formula & theory & remark & work of separation [J/m²] \\
\hline
rhombohedral NiS(11$\bar{2}$0) on a cubic ZrRu(110) substrate, coincidence cell 4 & ML-r²SCAN+rVV10 & this method failed a lab check & 3.38 \\